Estimates from a network trained on simulations for possibly hypothetical materials (not first-principles results).

At the ML-r2SCAN+rVV10 level, tetragonal PtS (110) covered by orthorhombic FeP2 (010), lattice match 3 (remark: this method failed a lab check) shows a work of separation of 1.60 J/m².